amorphous Al₂O₃ covered by crystalline Mo₃Ta, interfacial oxygen 2 nm⁻²; ML-r2SCAN (remark: a learned potential made the glass; this method failed a lab check); gate electrode EWF 4.23 eV
amorphous SiO₂ covered by AlFe; ML-r2SCAN (remark: a learned potential made the glass; this method failed a lab check); gate electrode EWF 3.90 eV
amorphous Al₂O₃ covered by crystalline NbTaC₂, interfacial oxygen 4.5 nm⁻²; ML-r2SCAN (remark: a learned potential made the glass; this method failed a lab check); gate electrode EWF 4.09 eV
amorphous Al₂O₃ covered by crystalline Rh₃Zn; ML-r2SCAN (remark: a learned potential made the glass; this method failed a lab check); gate electrode EWF 4.95 eV
largely disordered VZr on amorphous HfSiO4; ML-r2SCAN (remark: a learned potential made the glass; this method failed a lab check); gate electrode EWF 3.86 eV
amorphous ZrO₂ covered by Ru₃Ir; ML-r2SCAN (remark: a learned potential made the glass; this method failed a lab check); gate electrode EWF 4.55 eV
amorphous SiO₂ covered by crystalline MoWN₂; ML-r2SCAN (remark: a learned potential made the glass; this method failed a lab check); gate electrode EWF 4.44 eV
amorphous ZrO₂ covered by Pt₃Ni, interfacial oxygen 2 nm⁻²; ML-r2SCAN (remark: a learned potential made the glass; this method failed a lab check); gate electrode EWF 5.32 eV
Be3W on amorphous ZrO2 with 7 O/nm² between them; ML-r2SCAN (remark: a learned potential made the glass; this method failed a lab check); gate electrode EWF 3.81 eV
amorphous HfO₂ covered by crystalline PtZrC₂; ML-r2SCAN (remark: a learned potential made the glass; this method failed a lab check); gate electrode EWF 4.35 eV
amorphous HfO₂ covered by largely disordered PtTi; ML-r2SCAN (remark: a learned potential made the glass; this method failed a lab check); gate electrode EWF 3.86 eV
amorphous ZrO₂ covered by crystalline Hf₃Al; ML-r2SCAN (remark: a learned potential made the glass; this method failed a lab check); gate electrode EWF 3.60 eV
amorphous HfO₂ covered by Al₃Cd, interfacial oxygen 2 nm⁻²; ML-r2SCAN (remark: a learned potential made the glass; this method failed a lab check); gate electrode EWF 3.50 eV
amorphous HfO₂ covered by crystalline Mo₃Mg, interfacial oxygen 2 nm⁻²; ML-r2SCAN (remark: a learned potential made the glass; this method failed a lab check); gate electrode EWF 3.91 eV
amorphous Al₂O₃ covered by TaNi, interfacial oxygen 2 nm⁻²; ML-r2SCAN (remark: a learned potential made the glass; this method failed a lab check); gate electrode EWF 4.16 eV
amorphous ZrO₂ covered by crystalline Pt₃Nb; ML-r2SCAN (remark: a learned potential made the glass; this method failed a lab check); gate electrode EWF 4.55 eV
amorphous HfO₂ covered by crystalline Ti₃NbC₄; ML-r2SCAN (remark: a learned potential made the glass; this method failed a lab check); gate electrode EWF 4.44 eV
W3N on amorphous HfO2; ML-r2SCAN (remark: a learned potential made the glass; this method failed a lab check); gate electrode EWF 3.92 eV
amorphous ZrO₂ covered by crystalline Zr₃Tl; ML-r2SCAN (remark: a learned potential made the glass; this method failed a lab check); gate electrode EWF 3.60 eV
amorphous Al₂O₃ covered by largely disordered AuRu; ML-r2SCAN (remark: a learned potential made the glass; this method failed a lab check); gate electrode EWF 5.03 eV
crystalline Lu on amorphous Al2O3; ML-r2SCAN (remark: a learned potential made the glass; this method failed a lab check); gate electrode EWF 3.32 eV
amorphous SiO₂ covered by crystalline MoAlN₂; ML-r2SCAN (remark: a learned potential made the glass; this method failed a lab check); gate electrode EWF 3.42 eV
Pt3Sn on amorphous HfO2; ML-r2SCAN (remark: a learned potential made the glass; this method failed a lab check); gate electrode EWF 4.77 eV
amorphous ZrO₂ covered by YOs; ML-r2SCAN (remark: a learned potential made the glass; this method failed a lab check); gate electrode EWF 3.55 eV
amorphous HfO₂ covered by crystalline Ir₃Ni; ML-r2SCAN (remark: a learned potential made the glass; this method failed a lab check); gate electrode EWF 4.95 eV
amorphous ZrO₂ covered by largely disordered Au₃Ta; ML-r2SCAN (remark: a learned potential made the glass; this method failed a lab check); gate electrode EWF 4.21 eV
amorphous Al₂O₃ covered by Ti₃Sn; ML-r2SCAN (remark: a learned potential made the glass; this method failed a lab check); gate electrode EWF 3.86 eV
amorphous HfO₂ covered by CTa; ML-r2SCAN (remark: a learned potential made the glass; this method failed a lab check); gate electrode EWF 3.91 eV
amorphous ZrO₂ covered by ReZr, interfacial oxygen 4.5 nm⁻²; ML-r2SCAN (remark: a learned potential made the glass; this method failed a lab check); gate electrode EWF 3.66 eV
amorphous ZrO₂ covered by crystalline PtRuN₂, interfacial oxygen 2 nm⁻²; ML-r2SCAN (remark: a learned potential made the glass; this method failed a lab check); gate electrode EWF 4.78 eV
crystalline Ti3Mg on amorphous Al2O3 with 4.5 O/nm² between them; ML-r2SCAN (remark: a learned potential made the glass; this method failed a lab check); gate electrode EWF 3.45 eV
Y3Mo on amorphous HfO2; ML-r2SCAN (remark: a learned potential made the glass; this method failed a lab check); gate electrode EWF 3.28 eV